Properties predicted by machine learning for materials that may not exist

ML-DFT-PBEsol predicts that Rh2WO7 (C2/m) has a ρ(300 K) of 55 μΩ-cm.
ML-DFT-r2SCAN gives Mg2HfIr2Au (P4/mmm) a plasma frequency of 5.27 eV.
ML-r2SCAN+rVV10 with HSE06 band edges predicts that In (101) bonded to Sr-terminated SrZrO3 (010) has an electron Schottky barrier of 1.55 eV.
ML-r2SCAN+U gives Ni2FeMoO6 (P1) an electron band mass of 4.0 m_0.
ML-DFT-r2SCAN predicts that the dilute limit of Se doping in bismuth (Fm-3m) has an enthalpy of dissolution of the solute from its elemental form of -0.12 eV.
ML-r2SCAN+rVV10 gives Ni (111)/single-layer GaTe an unrelaxed work of separation W_sep of 1.14 J m⁻².
ML-DFT-PBEsol predicts that Ta2Ti11Pt3WN12 (Pc) has a bulk modulus of 288 GPa.
ML-r2SCAN+rVV10 with HSE06 band edges gives Fd-3m TiW(100) [bcc (100)] on I-43m Ca4Al6O13(100) (remark: this method failed a lab check) an electron Schottky barrier of 0.82 eV.
ML-r2SCAN+rVV10 predicts that ZrSiS/single-layer WS2 has an unrelaxed work of separation W_sep of 0.30 J m⁻².
ML-r2SCAN with hybrid band edges gives a-Ti0.8Sc0.2O1.9/GaN (remark: a learned potential made the glass; this method failed a lab check) a conduction-band offset (Ti0.8Sc0.2O1.9 minus GaN) of 0.74 eV.
ML-DFT-HSE06 predicts that Ag3SbF8 (C222) has a predicted E_gap of 2.66 eV.
ML-DFT-r2SCAN predicts that Fe3Ni4Ir8Au (I-4m2) has a shear modulus G of 123 GPa.
ML-r2SCAN+D3 predicts that amorphous Ge12Si8S80 (at.%) (remark: a learned potential made the glass) has a predicted Eg excluding tail states of 2.51 eV.
ML-r2SCAN+rVV10 gives Rh (111) bonded to NiGe (210) (remark: this method failed a lab check) an interfacial work of separation of 3.41 J m⁻².
ML-DFT-r2SCAN gives amorphous SiO2/HfO2 with a mixed-oxide dipole layer (50% Gd, 50% Sn) (remark: a learned potential made the glass; this method failed a lab check; the HfO2 is largely crystalline) a Vt shift of -0.231 V.
ML-DFT-HSE06 predicts that a Hg_Ag center in AgLiHgPdS4 (I-4) (remark: further charges may be stable) has a (+/0) defect level above the top of the valence band of 1.02 eV.
ML-r2SCAN+rVV10 gives C6H4BI3Br2Se (C2/m) an effective mass of holes of 2.13 m_0.
ML-r2SCAN+U gives Gd2FeSbO7 (Imma) (remark: without LO-TO splitting) a top zone-centre optical mode of 760 1/cm.
ML-DFT-r2SCAN gives Hf3CoB (Pm-3m) a bulk modulus of 141 GPa.
ML-HSE06+SOC predicts that AlP/Si1−xGex (x = 0.875) on a (001) GaAs substrate (remark: this method failed a lab check) has a valence-band offset (AlP minus Si0.125Ge0.875) of -1.44 eV.
ML-DFT-r2SCAN predicts that the (10-11) surface of La2ScRuO6 (R-3) (from the bulk band edges) has an ionisation energy of 2.81 eV.
ML-r2SCAN+rVV10 with HSE06 band edges gives the monoclinic BiVO4 (010)/orthorhombic Si2N2O (110) heterojunction a valence-band offset (BiVO4 minus Si2N2O) of -0.29 eV.
ML-DFT-r2SCAN predicts that the (10-11) surface of MgInAsS (R3m) has a specific surface energy of 0.73 J m⁻².
ML-vdW-DF-cx gives HfTi7S16 (P-3c1) a formation energy per atom of -1.39 eV per atom.